Predictions of a model fitted to DFT for possibly hypothetical materials

ML-r²SCAN predicts that Li4TlCoO6 (R-3) has a hole mass of 4.2 m_e. ML-r²SCAN+rVV10 gives amorphous Zr78Nb17Ge3S2 oxide (remark: a learned potential made the glass) a Young's modulus of 126 GPa. ML-r²SCAN+U predicts that Eu2Co(SO4)2(PtO3)2 (P-1) has a predicted band gap of 0.00 eV. ML-r²SCAN+D4 predicts that a (0001)-oriented surface of Sb2Te2S (R-3m) has a surface energy of 0.11 J/m². ML-r²SCAN gives Sc5Ti3N8 (C2/m) an energy of formation of -2.10 eV per atom. ML-r²SCAN gives Co2Pd2SbAs (C2/m) a plasma frequency of 2.98 eV. ML-r²SCAN predicts that VRh on F-terminated diamond(110) has an interface energy of -2.81 J/m². ML-r²SCAN+rVV10 gives TiO(20-1) on GeSe(100) (remark: this method failed a lab check) a work of separation of 1.51 J/m².